Surrogate-model predictions

Formula	Method	Remark	Result
Ni3P(110)/Sn(110) stack	ML-predicted r2SCAN+rVV10	-	work per unit area to separate the interface into two free surfaces 2.04 J/m^2
Ti5Si4(001)/MgPd(100) stack	ML-predicted r2SCAN+rVV10	-	work per unit area to separate the interface into two free surfaces 3.76 J/m^2
CoSn2(101)/Dy(10-11) stack	ML-predicted r2SCAN+rVV10	-	work per unit area to separate the interface into two free surfaces 2.42 J/m^2
Nb(110)/PbWO4(001)	ML-predicted r2SCAN+rVV10	this method failed a lab check: a work of adhesion's change between two substrates	reversible work per unit area to separate the interface into two free surfaces 1.84 J/m^2
TmAu(100)/Ti2Se(100) stack	ML-predicted r2SCAN+rVV10	-	work per unit area to separate the interface into two free surfaces 3.01 J/m^2
Pnma NiSi(001) on Pm-3m TmAu(111)	ML-predicted r2SCAN+rVV10	-	work per unit area to separate the interface into two free surfaces 3.04 J/m^2
VN(100)/SiSe2(010) stack	ML-predicted r2SCAN+rVV10	this method failed a lab check: work of separation	work per unit area to separate the interface into two free surfaces 0.45 J/m^2
NbGe2(0001)/RbNdS2(0001) stack	ML-predicted r2SCAN+rVV10	this method failed a lab check: work of separation	work per unit area to separate the interface into two free surfaces 0.3 J/m^2
Fm-3m TaC(100) on F-43m BeTe(110)	ML-predicted r2SCAN+rVV10	this method failed a lab check: work of separation	work per unit area to separate the interface into two free surfaces 0.56 J/m^2
GdScO3(100)/CaTiO3(010) stack	ML-predicted r2SCAN+rVV10	-	work per unit area to separate the interface into two free surfaces 1.74 J/m^2
P63/mcm Hf5Si3(0001) on P-3m1 SrMg2Sb2(0001)	ML-predicted r2SCAN+rVV10	this method failed a lab check: work of separation	work per unit area to separate the interface into two free surfaces 2.45 J/m^2
K(110)/W2B(101)	ML-predicted r2SCAN+rVV10	this method has passed no lab check, and failed one on pairs that react	reversible work per unit area to separate the interface into two free surfaces 1.24 J/m^2
Cu(100)/MgSiN2(120) stack	ML-predicted r2SCAN+rVV10	this method failed a lab check: work of separation	work per unit area to separate the interface into two free surfaces 2.13 J/m^2
P6322 Ni3N(11-21) on P41212 TeO2(100)	ML-predicted r2SCAN+rVV10	this method failed a lab check: work of separation	work per unit area to separate the interface into two free surfaces 1.07 J/m^2
CuGaSe2(110)/GeSe(001) stack	ML-predicted r2SCAN+rVV10	-	work per unit area to separate the interface into two free surfaces 0.45 J/m^2
LaH2(111)/Ru5Si3(010) stack	ML-predicted r2SCAN+rVV10	-	work per unit area to separate the interface into two free surfaces 2.6 J/m^2
P-3m1 Ta2C(10-10) on Fm-3m PbSe(100)	ML-predicted r2SCAN+rVV10	this method failed a lab check: work of separation	work per unit area to separate the interface into two free surfaces 3.02 J/m^2
Ni3P(110)/SbI3(0001) stack	ML-predicted r2SCAN+rVV10	this method failed a lab check: work of separation	work per unit area to separate the interface into two free surfaces 0.6 J/m^2
InBi(001)/Ti3Al(0001) stack	ML-predicted r2SCAN+rVV10	-	work per unit area to separate the interface into two free surfaces 1.92 J/m^2
LiTl(100)/NaI(100) stack	ML-predicted r2SCAN+rVV10	this method failed a lab check: work of separation	work per unit area to separate the interface into two free surfaces 0.35 J/m^2
MnIr(101)/CaF2(110) stack	ML-predicted r2SCAN+rVV10	this method failed a lab check: work of separation	work per unit area to separate the interface into two free surfaces 0.78 J/m^2
Nb6C5(11-1)/CoGe2(110) stack	ML-predicted r2SCAN+rVV10	-	work per unit area to separate the interface into two free surfaces 3.5 J/m^2
Ho(10-11)/W2B(211) stack	ML-predicted r2SCAN+rVV10	-	work per unit area to separate the interface into two free surfaces 3.83 J/m^2
Ac2O3(0001)/Cs2Se3(110) stack	ML-predicted r2SCAN+rVV10	-	work per unit area to separate the interface into two free surfaces 0.92 J/m^2